Machine-learning estimates, not calculations

Crystal  Method  Remark  Work of separation [J/m²]
Hf(0001) grown on Sr2Ta2O7(010)  ML-r2SCAN+rVV10  this method failed a lab check: work of separation  1.9
Pm-3m NbIr3(100) on Pm-3m ScRh3(111)  ML-r2SCAN+rVV10  -  5.19
ScNi2(100) grown on InSb(100)  ML-r2SCAN+rVV10  this method failed a lab check: work of separation  2.66
R-3m AgScO2(0001) on P63/mmc MoS2(0001)  ML-r2SCAN+rVV10  -  0.97
P-31m SrSb2O6(10-12) on Cmc21 Ca3Ti2O7(100)  ML-r2SCAN+rVV10  -  1.31
Ta3B2(111) grown on Fe3Si(111)  ML-r2SCAN+rVV10  -  4.78
TiAl(101) deposited on SrSnO3(001)  ML-r2SCAN+rVV10  this method failed a lab check: a work of adhesion's change between two substrates  3.38
P63/mmc MoTe2(0001) on R-3c AlF3(01-12)  ML-r2SCAN+rVV10  -  0.2
Nb(110) deposited on Si-terminated CoSi(111)  ML-r2SCAN+rVV10  this method has passed no lab check, and failed one on pairs that react  4.45
CuTe(001) grown on TaN(10-10) (P-62m)  ML-r2SCAN+rVV10  -  1.66
HoMg(100) grown on CsBr(100)  ML-r2SCAN+rVV10  this method failed a lab check: work of separation  0.43
Ta2Ni(110) grown on YNi2(111)  ML-r2SCAN+rVV10  -  4.3